Surrogate-model predictions

Formula  Space group  System  Theory  Remark  Result
β-Si₃N₄  -  nearest-neighbor V_N–Zn_Si pair  estimated HSE  shallow levels aren't counted  triple acceptor level (−3/−2) above E_v 4.87 eV
zincite (ZnO)  -  nearest-neighbor Sn_Zn–C_O pair  estimated HSE  shallow levels aren't counted  double donor level (+1/+2) above E_v 0.73 eV
hexagonal GaN  -  nearest-neighbor Cᵢ–Zr_Ga pair  surrogate HSE  shallow levels aren't counted  double donor level (+1/+2) above E_v 1.2 eV
ordered Hf₀.₅Zr₀.₅O₂  Pc  nearest-neighbor La_Hf–Cu_Zr pair, ordered alloy phase  ML-HSE  shallow levels aren't counted  transition level (−4/−3) above E_v 3.27 eV
4H-SiC  -  nearest-neighbor Hᵢ–Sr_C pair  estimated HSE  shallow levels aren't counted  triple donor level (+2/+3) above E_v 0.58 eV
cubic GaAs  -  nearest-neighbor S_As–Fe_Ga pair  ML-estimated HSE  shallow levels aren't counted  donor level (0/+1) above E_v 0.04 eV
Si-I  -  nearest-neighbor Feᵢ–V_Si pair  ML-estimated HSE  shallow levels aren't counted  acceptor level (−1/0) above E_v 0.81 eV
beta-Ga2O3  C2/m  Mo on Ga's site next to interstitial H  surrogate HSE  shallow levels aren't counted  double donor level (+1/+2) above E_v 2.72 eV
monoclinic HfO₂  -  nearest-neighbor V_Hf–Mn_Hf pair  surrogate HSE  shallow levels aren't counted  triple acceptor level (−3/−2) above E_v 2.18 eV
cubic diamond (C)  -  nearest-neighbor Feᵢ–As_C pair  estimated HSE  shallow levels aren't counted  acceptor level (−1/0) above E_v 4.66 eV
zinc-blende GaSb  F-43m  S on Sb's site next to a vacancy of Ga  ML-HSE  shallow levels aren't counted  acceptor level (−1/0) above E_v 0.1 eV
rutile tin(IV) oxide  -  defect pair of a rhenium dopant on a tin site and a tantalum dopant on a tin site  ML-HSE  shallow levels aren't counted  transition level (+3/+4) above E_v 1.42 eV
θ-Al2O3  C2/m  Ga on Al's site next to interstitial Cr  ML-predicted HSE  shallow levels aren't counted  acceptor level (−1/0) above E_v 6.17 eV
InGaZnO₄  P2/m  nearest-neighbor Ta_Zn–N_O pair, ordered alloy phase  estimated HSE  shallow levels aren't counted  double donor level (+1/+2) above E_v 2.9 eV
monoclinic ZrO2  P21/c  Ag on Zr's site next to Y on Zr's site  ML-estimated HSE  shallow levels aren't counted  triple acceptor level (−3/−2) above E_v 2.07 eV
cubic Y₂O₃  Ia3̄  nearest-neighbor Clᵢ–N_O pair  ML-predicted HSE  shallow levels aren't counted  acceptor level (−1/0) above E_v 3.11 eV
w-AlN  -  vanadium in an interstitial position complexed with an Al-site vacancy  surrogate HSE  shallow levels aren't counted  double donor level (+1/+2) above E_v 1.67 eV
zinc blende GaP  F4̄3m  nearest-neighbor Clᵢ–Ba_Ga pair  ML-estimated HSE  shallow levels aren't counted  acceptor level (−1/0) above E_v 1.51 eV
2H-WSe₂  P6₃/mmc  nearest-neighbor Sr_W–Re_W pair  ML-HSE  shallow levels aren't counted  acceptor level (−1/0) above E_v 0.43 eV
rhombohedral LaAlO3  R-3c  F on O's site next to interstitial Cr  ML-predicted HSE  shallow levels aren't counted  transition level (+3/+4) above E_v 1.64 eV
BN  F4̄3m  vanadium in an interstitial position complexed with S at the N position  surrogate HSE  shallow levels aren't counted  donor level (0/+1) above E_v 4.13 eV
α-SnO  -  nearest-neighbor Ta_Sn–Ga_Sn pair  ML-predicted HSE  shallow levels aren't counted  donor level (0/+1) above E_v 0.01 eV
zinc-blende ZnSe  F-43m  P on Zn's site next to W on Zn's site  estimated HSE  shallow levels aren't counted  double donor level (+1/+2) above E_v 1.02 eV
alpha-quartz GeO2  P3121  In on Ge's site next to Y on Ge's site  ML-estimated HSE  shallow levels aren't counted  acceptor level (−1/0) above E_v 1.88 eV
bixbyite In₂O₃  -  nearest-neighbor Te_O–Ga_O pair  ML-HSE  shallow levels aren't counted  donor level (0/+1) above E_v 2.25 eV
ZB InP  -  nearest-neighbor W_In–Lu_In pair  ML-predicted HSE  shallow levels aren't counted  double donor level (+1/+2) above E_v 0.65 eV
diamond-cubic Ge  Fd-3m  interstitial Be next to interstitial Cr  estimated HSE  shallow levels aren't counted  donor level (0/+1) above E_v 0.62 eV
tungstenite (WS₂)  P6₃/mmc  nearest-neighbor Nᵢ–Ag_W pair  estimated HSE  shallow levels aren't counted  double acceptor level (−2/−1) above E_v 0.89 eV
hexagonal La2O3  P-3m1  Te on O's site next to interstitial Li  ML-predicted HSE  shallow levels aren't counted  transition level (−3/−1) above E_v 5.28 eV
fluorite CaF₂  -  nearest-neighbor Zn_Ca–S_F pair  surrogate HSE  shallow levels aren't counted  transition level (−3/−1) above E_v 8.83 eV
wurtzite BeO  P63mc  Li on Be's site next to interstitial Ni  ML-predicted HSE  shallow levels aren't counted  acceptor level (−1/0) above E_v 5.59 eV
anatase TiO2  I41/amd  K on Ti's site next to interstitial Cr  ML-predicted HSE  shallow levels aren't counted  transition level (+1/+3) above E_v 1.48 eV